# Machine-learning estimates for known or invented materials

As4 P1 Sb3 Y8 (space group R3̄) by ML-rev-vdW-DF2 → formation energy from the elements -1.47 eV atom⁻¹
CuZn(110)/C54-structured TiSi₂(111) stack by ML-r2SCAN+rVV10 (remark: this method failed a lab check) → ideal work of separation 2.24 J m⁻²
Ge1 Mn2 Ni3 O8 (space group R3m) by ML-r2SCAN+U → B0 183 GPa
Al1 Cu3 Nb4 Ru1 Ta1 (space group P1̄) by ML-r2SCAN → B0 189 GPa
As25 Ga27 N2 (space group P1) by ML-r2SCAN → hole eff. mass 0.45 m0
Sb3AsSe6 (space group I-42m) by ML-vdW-DF-cx → estimated electronic band gap 0.24 eV
B1 F6 Li1 Sn1 (space group P312) by ML-r2SCAN → me* 0.89 m0
Co1 Sc2 Te1 (space group Cmmm), (110) facet by ML-r2SCAN → work function Φ 3.86 eV
Si(001) contacted by HfH₂, with Ge segregation by ML-r2SCAN with HSE06 band edges (remark: this method failed a lab check) → electron Schottky barrier 0.25 eV
amorphous Sb14Se41Te45 by ML-HSE06 (remark: a learned potential made the glass) → estimated energy gap excluding band tails 1.26 eV
amorphous Fe39H32Co29 by ML-r2SCAN (remark: a learned potential made the glass; the modulus is about 15% above a fully relaxed glass's) → modulus of elasticity 142 GPa
amorphous Si70Al20La10 oxide by ML-HSE06 (remark: a learned potential made the glass) → estimated energy gap including band tails 5.74 eV